Estimated by a model fitted to DFT

compound, method, remark, work of separation [J/m²]
I4/mmm TiAl3(001) on P63/mmc C(0001), ML-estimated r2SCAN+rVV10, -, 0.7
Pm-3m Fe4N(110) on Pnma Ni2Si(100), ML-estimated r2SCAN+rVV10, -, 4.82
LiPd(101̄1)/rhombohedral Ga₂O₃(011̄2) stack, ML-estimated r2SCAN+rVV10, this method failed a lab check: work of separation, 1.98
Pd(001) on top of InTaO₄(010), ML-estimated r2SCAN+rVV10, this method failed a lab check: a work of adhesion's change between two substrates, 1.45
P63/mcm Sc5Ge3(10-11) on Im-3m V(110), ML-estimated r2SCAN+rVV10, -, 3.06
P4/mmm TiAl(101) on Pm-3m BaNbO3(110), ML-estimated r2SCAN+rVV10, -, 2.02
Fm-3m Co2MnSi(110) on Pnma NdScO3(100), ML-estimated r2SCAN+rVV10, this method failed a lab check: work of separation, 1.74
TaN(101̄0) [P6̄m2]/NiSb(101̄1) stack, ML-estimated r2SCAN+rVV10, -, 1.7
Ni₂Si(100)/Ta₂C(101̄0) stack, ML-estimated r2SCAN+rVV10, -, 5.16
Re(0001) on top of InTaO₄(1̄11), ML-estimated r2SCAN+rVV10, this method failed a lab check: a work of adhesion's change between two substrates, 1.54
KLaO₂(101̄4)/monoclinic BiVO₄(010) stack, ML-estimated r2SCAN+rVV10, -, 1.1
ScAlN₂(110) [wurtzite (10-10)]/BaGeF₆(011̄2) stack, ML-estimated r2SCAN+rVV10, -, 1.08
Pm-3m TmMg(100) on Pm-3m ScAl3(100), ML-estimated r2SCAN+rVV10, -, 2.52
Ta₅Ge₃(110)/HoHg(111) stack, ML-estimated r2SCAN+rVV10, -, 3.08
Sr₂Nb₂O₇(010)/AuBr(001) stack, ML-estimated r2SCAN+rVV10, -, 0.21
CoB(110)/FeAl₃Si₂(001) stack, ML-estimated r2SCAN+rVV10, -, 3.86
Pd₇Se₄(010)/Mo(100) stack, ML-estimated r2SCAN+rVV10, -, 3.88
Be(0001)/TiSe(101̄0) stack, ML-estimated r2SCAN+rVV10, -, 1.19
Na(110) on top of HfN(110), ML-estimated r2SCAN+rVV10, "this method has passed no lab check, and failed one on pairs that react", 1.46
TiN(001) on top of corundum-structured Al₂O₃(011̄2), ML-estimated r2SCAN+rVV10, this method failed a lab check: a work of adhesion's change between two substrates, 1.17
ScRh₃(100)/cubic ZrO₂(110) stack, ML-estimated r2SCAN+rVV10, this method failed a lab check: work of separation, 1.82
La(001) on top of CaO(110), ML-estimated r2SCAN+rVV10, this method failed a lab check: a work of adhesion's change between two substrates, 1.56
I-42d CuAlS2(110) on Fm-3m SnF3(100), ML-estimated r2SCAN+rVV10, -, 0.87
Hf₂Ge(112)/Pd(111) stack, ML-estimated r2SCAN+rVV10, -, 4.7
I-42m Ag2ZnSnS4(110) on P-3m1 ZrS2(0001), ML-estimated r2SCAN+rVV10, -, 0.3
TiSe₂(0001)/GaPO₄(0001) stack, ML-estimated r2SCAN+rVV10, this method failed a lab check: work of separation, 0.23
RuAl(110) on ZnF2(110) (rutile structure), ML-estimated r2SCAN+rVV10, this method failed a lab check: a work of adhesion's change between two substrates, 0.86
Pnma SrY2O4(001) on Pnna GeAsSe(001), ML-estimated r2SCAN+rVV10, -, 0.46
Co₂B(110)/KCl(100) stack, ML-estimated r2SCAN+rVV10, this method failed a lab check: work of separation, 0.53
Sr(0001)/hexagonal ZnS(0001)B stack, ML-estimated r2SCAN+rVV10, this method failed a lab check: work of separation, 1.67
Ta₂N(0001)/LaCd(111) stack, ML-estimated r2SCAN+rVV10, -, 2.81
Pm-3m YPt3(110) on P3121 BaZnO2(01-12), ML-estimated r2SCAN+rVV10, this method failed a lab check: work of separation, 2